Machine-learning estimates:

crystal; symmetry; system; theory; result
orthorhombic Ni2RhSi6; Cmmm, No. 65; -; ML-r2SCAN meta-GGA; reflectance (dip in reflectance) 41.8 %
trigonal YFeN2; P3121, No. 152; T = 300 K; ML-r2SCAN meta-GGA; median speed (heat carriers) 3.31 km/s
triclinic Cs21Rb3Cu7SnO24; P1, No. 1; -; ML-r2SCAN+U; lead of parallel spins over the best other order -2 meV per magnetic atom
rhombohedral LaCu3O6; R-3, No. 148; T = 300 K; ML-r2SCAN meta-GGA; lattice thermal conductivity in 100 nm grains 3.80 W/(m K)
tetragonal AgBi3BrClO4; I4/mmm, No. 139; -; ML-r2SCAN shifted to the HSE06 gap with spin–orbit coupling; refractive index at 589 nm (along c) 2.56
Cd0.3125Hg0.6875S/Al0.3125In0.6875As, strained to InP (001); -; -; ML-HSE06 with spin–orbit coupling; predicted first layer's gap 0.76 eV
Cd3MnSe4; Imm2; -; ML-HSE06 hybrid DFT; lead of parallel spins over the best other order -10 meV per magnetic atom
P3AlH3; Pm-3n; -; ML-r2SCAN meta-GGA; cohesive energy 3.11 eV/atom